ordered In0.75Ga1.25S3 (Ia-3d); ML-r2SCAN; phonon free energy at 1000 K -351 meV atom⁻¹
Eu2Sn2O7 (P3m1); ML-r2SCAN; phonon free energy at 1000 K -237 meV atom⁻¹